{"formula": "tetragonal F₆MgMn₂Na₂", "sg": "No. 87", "case": "T = 300 K", "xc": "ML-DFT (r2SCAN)", "ω at 50% κph accumulation [cm-1]": 58}
{"formula": "cubic HfRu₂Si", "sg": "No. 225", "case": "T = 300 K", "xc": "ML-DFT (r2SCAN)", "ω at 50% κph accumulation [cm-1]": 105}